Mg4Zn2Au3 [C2/m]; ML-DFT (r2SCAN); bulk modulus under hydrostatic loading: 78 GPa